Learned estimates of DFT results for real and hypothetical materials:

Formula, Symmetry, Functional, Predicted band gap [eV]
Y4N2Te2Se, "C2/m, #12", ML-DFT-HSE06, 1.22
KRbCaPbBr6, "P-1, #2", ML-DFT-HSE06, 4.66
ordered KSi0.5SnGe0.5NiP3, "P-1, #2", ML-DFT-HSE06, 1.08
C24H38N4RuO4P2S4, "P-1, #2", ML-DFT-HSE06, 3.27
KHgSb, "P21/m, #11", ML-HSE06 with spin-orbit coupling, 0.00
ordered In0.5Ga0.5Sb2, "Cmc21, #36", ML-DFT-HSE06, 0.32
RhP2, "C2/c, #15", ML-GW (G0W0 from r2SCAN), 0.71
LaSiN2H, Pca21, ML-DFT-HSE06, 3.39
ordered Al0.25Ga0.75V4S8, "P-1, #2", ML-QSGW, 1.08
GeS2, "I-42d, #122", ML-DFT-HSE06, 3.67
Ca3Co2C2O2, R-3m, ML-DFT-HSE06, 0.11
KScW2O8, C2/c, ML-DFT-HSE06, 4.95
HgSeF6, "P-31c, #163", ML-DFT-HSE06, 3.40
Nb2S3, "C2/m, #12", ML-DFT-HSE06, 0.00
AlNbO4, "P2/c, #13", ML-DFT-HSE06, 4.73
Sr2Ba3V3O13, "P1, #1", ML-DFT-HSE06, 3.98